Values estimated by a neural network for known or invented materials

ML-r2SCAN run on Ba3ZrIn4 [P4/mmm] finished: E_coh = 3.1 eV atom⁻¹
ML-r2SCAN+rVV10 run on P63/mmc Zr(10-11) on Pbam PbZrO3(001) finished: shortest nearest-neighbour distance across the interface = 2.1 angstrom
ML-r2SCAN run on SrYMg2 [P4/mmm] finished: density of states at the Fermi level = 0.8 per eV per atom
ML-r2SCAN+rVV10 run on monoclinic Ba8AsP3Se2 [P2/m] finished: ∂Eg/∂p = -29 meV/GPa
ML-r2SCAN+rVV10 run on Ag(111)/MgGa2O4(001) (spinel type) interface (remark: this method failed a lab check) finished: adhesion energy Wad (capped at twice the metal's surface energy) = 0.7 J/m²
ML-r2SCAN run on (3 0 -2)-oriented monoclinic Sr2Sb2O2S3 surface [C2/m] finished: estimated Eg(surface) = 1.3 eV
ML-HSE06 run on triclinic BaSr2ZnS4 [P-1] finished: n = 2.1
ML-r2SCAN run on YScO3 [Pnma], (001) surface finished: position of filled surface states above the valence band edge = 0.20 eV
ML-r2SCAN run on tetragonal SrHg2InGe [I4mm] finished: lowest bare plasma energy over all polarisations = 3.1 eV
ML-r2SCAN+rVV10 run on Pd(111)/SrHfO3(001) (orthorhombic perovskite type) interface (remark: this method failed a lab check) finished: adhesion energy Wad (capped at twice the metal's surface energy) = 1.4 J/m²
ML-HSE06 run on Na4WO5 [P21] finished: n_max − n_min = 0.08
ML-r2SCAN+U run on FeBiO2F2 [C2/c], (11-1) surface, from the bulk band edges finished: E_vac − E_CBM = 4.2 eV